These calculated values have been blurred a little, so none is exact

{"compound": "ordered Hf0.5Zr0.5O2", "space_group": "Pc", "system": "pair made of Mg incorporated on the Hf sublattice and Mg incorporated on the Hf sublattice, atomically ordered alloy", "method": "approximate HSE06", "remark": "the host may rearrange around Mg_Hf–Mg_Hf(0); the host may rearrange around Mg_Hf–Mg_Hf(-2)", "ε(0/2-) − E_v [eV]": 1.71}
{"compound": "α-aluminum oxide", "space_group": "R-3c", "system": "pair made of N incorporated on the O sublattice and N incorporated on the O sublattice", "method": "approximate HSE06", "remark": "the host may rearrange around N_O–N_O(+3)", "ε(3+/2+) − E_v [eV]": 0.89}
{"compound": "α-quartz SiO2", "space_group": "P3221", "system": "Zr on Si's site next to interstitial Cu", "method": "approximate HSE06", "remark": "the host may rearrange around Zr_Si–Cu_i(-1)", "ε(+/-) − E_v [eV]": 5.76}
{"compound": "zinc-blende gallium(III) arsenide", "system": "pair made of an As-site vacancy and H in an interstitial position", "method": "approximate HSE06", "remark": "v_As–H_i(-2) can rearrange into a lower defect; v_As–H_i can rearrange into a lower defect", "ε(0/2-) − E_v [eV]": 1.23}
{"compound": "h-BN", "space_group": "P63/mmc", "system": "C on N's site next to a vacancy of N", "method": "approximate HSE06", "remark": "C_N–v_N(0) has rearranged away from the named sites; C_N–v_N(-1) has rearranged away from the named sites", "ε(0/-) − E_v [eV]": 4.5}